| Formula | Space group | System | Method | Remark | Result |
|---|---|---|---|---|---|
| amorphous Se78Sc22 oxynitride with 31% N | - | - | ML-r2SCAN+rVV10 | a learned potential made the glass | ΔEf -1.27 eV/atom |
| leiteite (zinc metaarsenite) | - | V(O) migration, ion charge: -2, path: the easiest | ML-HSE06 on a learned potential's paths | - | migration barrier Em 0.73 eV |
| interface of In0.0625Ga0.9375P0.75Sb0.25 with AlAs, (110) orientation, at the in-plane lattice constant of GaP | - | - | ML-HSE06+SOC | this method failed a lab check | conduction band discontinuity ΔEc (positive if higher in the second layer) -0.31 eV |
| Cs2O2·8H2O | C2/c, monoclinic | - | ML-r2SCAN+rVV10 | - | conduction-band effective mass 0.53 m₀ |
| Zn2Ni(ScO3)2 | C2/m, monoclinic | at a temperature of 300 K | ML-r2SCAN+U | - | κ_lat without phonon-isotope scattering 8.1 W/(m K) |
| Fe2TiSn | Fm-3m | - | ML-r2SCAN | without LO-TO splitting | top zone-centre optical mode 253 cm^-1 |
| Y3AgGeTe7 | P63 | at 300 K | ML-r2SCAN+rVV10 | - | κ_lat without phonon-isotope scattering 0.74 W/(m K) |
| VNiSi | Pnma | Ni and V on each other's sites, charge: 0 | ML-r2SCAN | - | formation energy of a pair of neighbouring anti-site defects 1.90 eV |
| C10H18O4 | P-1 | - | ML-HSE06 | - | estimated electronic band gap 6.58 eV |
| Ir2TaIn | P4/mmm, tetragonal | (001) surface | ML-r2SCAN | - | work function 3.88 eV |
| LaP5 (lanthanum pentaphosphide) | P2_1/m, monoclinic | - | ML-r2SCAN | - | εs 15.5 |
| Na2PdO3 | C2/m | (131) surface, from the bulk band edges | ML-HSE06 | - | ionization potential (IP) 5.67 eV |
| SrGe2O5 | Fd-3m | - | ML-HSE06 | - | optical dielectric constant 3.40 |
| CuZr2O5 | Cm, monoclinic | - | ML-r2SCAN | - | hole effective mass mh* 5.7 m₀ |
| AlTaO4 (aluminum tantalate) | Pbcn, orthorhombic | tungsten-on-tantalum substitution (W(Ta)) | ML-r2SCAN with HSE06 band edges | further charges may be stable | acceptor level (-/0) above Ev 4.05 eV |
| MoGe6Ga | P4/mmm, tetragonal | - | ML-r2SCAN | - | shear modulus G 56 GPa |
| BeZnTe2 | I-42d, tetragonal | (101) surface, from the bulk band edges | ML-r2SCAN+rVV10 | - | ionization potential (IP) 5.56 eV |
| Pbcn W2C(010) on a Pnma GeS(100) substrate | - | - | ML-r2SCAN+rVV10 | this method failed a lab check | work of separation (WoS) 2.30 J m⁻² |
| MnBi2Te | P4/mmm, tetragonal | - | ML-r2SCAN+rVV10 | - | intraband plasma frequency 5.64 eV |
| Cr6Sn7Rh7 | C2/m | - | ML-r2SCAN | - | formation energy per atom -0.25 eV/atom |
| YPt2Al2 | I4/mmm, tetragonal | - | ML-r2SCAN | - | estimated electronic band gap 0.00 eV |
| a-Si–B–W–O–N (18.9 at.% Si, 11 at.% B, 4.5 at.% W, 61.7 at.% O and 3.9 at.% N) | - | - | ML-r2SCAN+rVV10 | a learned potential made the glass | Young's modulus 51.6 GPa |
| CsLaY2F10 | I4/mmm | - | ML-HSE06 | - | estimated electronic band gap 9.12 eV |
| bilayer chromium | - | - | ML-r2SCAN+rVV10 | this method failed a lab check | reversible work of separation per unit interface area 0.403 J m⁻² |